Machine-learning estimates, not calculations

According to estimated r2SCAN+rVV10, a WN(101̄0)/ScPd₃(110) junction has a work of interfacial separation of 2.39 J m-2.
At the estimated r2SCAN+rVV10 level, a CoPt(101)/ScB₂(112̄0) junction shows a work of interfacial separation of 3.86 J m-2.
At the estimated r2SCAN+rVV10 level, R-3m B6P(01-12) on P21/c Ba2TiO4(010) shows a work of interfacial separation of 1.11 J m-2.
According to estimated r2SCAN+rVV10, a Pd₇Se₂(100)/TlI(010) junction (remark: this method failed a lab check: work of separation) has a work of interfacial separation of 0.89 J m-2.
At the estimated r2SCAN+rVV10 level, a Ta₅B₆(010)/Ag(110) junction shows a work of interfacial separation of 2.3 J m-2.
According to estimated r2SCAN+rVV10, a HoTl(100)/In(001) junction has a work of interfacial separation of 2.08 J m-2.
According to estimated r2SCAN+rVV10, a Nb₃Se₄(112̄0)/SiO₂(001) (I4̄2d) junction (remark: this method failed a lab check: work of separation) has a work of interfacial separation of 1.12 J m-2.
At the estimated r2SCAN+rVV10 level, Sn(100) on top of CuAl2-structured Ta₂Si(101) (remark: this method has passed no lab check, and failed one on pairs that react) shows a work of separation (WoS) of 2.34 J m-2.
At the estimated r2SCAN+rVV10 level, C2/c Ta6S(10-1) on F-43m GaP(110) (remark: this method failed a lab check: work of separation) shows a work of interfacial separation of 2.36 J m-2.
At the estimated r2SCAN+rVV10 level, a Fe(100)/KF(100) junction (remark: this method failed a lab check: work of separation) shows a work of interfacial separation of 0.07 J m-2.
According to estimated r2SCAN+rVV10, Pnma PtSi(100) on F-43m GaAs(100) (remark: this method failed a lab check: work of separation) has a work of interfacial separation of 1.91 J m-2.
According to estimated r2SCAN+rVV10, a TiSi₂(010) (Cmcm)/Cu₂SnTe₃(010) junction has a work of interfacial separation of 1.42 J m-2.
At the estimated r2SCAN+rVV10 level, a CoS₂(100)/LiTl(100) junction shows a work of interfacial separation of 1.51 J m-2.
According to estimated r2SCAN+rVV10, a HfRu(110)/RbHoS₂(112̄0) junction (remark: this method failed a lab check: work of separation) has a work of interfacial separation of 1.48 J m-2.
At the estimated r2SCAN+rVV10 level, a BeTe(110)/CuScO₂(112̄0) junction shows a work of interfacial separation of 0.88 J m-2.
According to estimated r2SCAN+rVV10, a VB₂(101̄2)/Ir₃Ge₇(100) junction has a work of interfacial separation of 3.24 J m-2.